Approximate values from a learned model.

compound  space group  method  electron effective mass [electron masses]
NaLaMgCrO6  P21/c  ML-r2SCAN meta-GGA  4